Approximate values from a learned model for materials that may not exist.

We ran ML-HSE06 on calcium chromate (CaCrO₄) [Pbcn] and found that its ion-clamped dielectric constant is 3.53.
When Li₆Ti₃Al₅Si₂BrO₂₀ [P1̄] is calculated with ML-r²SCAN, the ion-clamped dielectric constant is 3.33.
We ran ML-r2SCAN and r2SCAN+rVV10 on Tl₂WSe₄ [C2] and found that its ion-clamped dielectric constant is 8.1.
We ran ML-HSE06 on Cu₂Zn₂O₃ [P2] and found that its ion-clamped dielectric constant is 4.93.
When Ti₃Mn₂In₁₀S₂₅ [Pnma] is calculated with ML-r²SCAN, the ion-clamped dielectric constant is 9.4.
We ran ML-HSE06 on GeTiB₂As₄O₁₃ [P2₁] and found that its ion-clamped dielectric constant is 3.04.
When LuUIn2Ga2O10 [P-1] is calculated with ML-HSE06, on the structure from r2SCAN+U, the ion-clamped dielectric constant is 4.01.
When Cu₂Hf₂O₅ [Immm] is calculated with ML-HSE06, the ion-clamped dielectric constant is 4.39.
When GaNbO₃ [P1̄] is calculated with ML-HSE06, the ion-clamped dielectric constant is 6.06.
We ran ML-r²SCAN on Li6Be3Sn3P20 [R-3] and found that its ion-clamped dielectric constant is 9.4.
We ran ML-r2SCAN+U and HSE06 on YMnScO₅ [Pbam] and found that its ion-clamped dielectric constant is 4.86.
When NaFe5Ti2O12 [R-3m] is calculated with ML-r2SCANh, the ion-clamped dielectric constant is 5.07.
When SrTiTeO₆ [P312] is calculated with ML-r²SCAN, the ion-clamped dielectric constant is 3.68.
When Cd2As2O7 [Fd-3m] is calculated with ML-r²SCAN, the high-frequency dielectric constant ε∞ (r2SCAN) is 4.68.
When Ga₂Si₂O₇ [P2₁/c] is calculated with ML-r²SCAN, the high-frequency dielectric constant ε∞ (r2SCAN) is 3.03.
We ran ML-r²SCAN on SrTaVSnO₈ [R3m] and found that its ion-clamped dielectric constant is 4.05.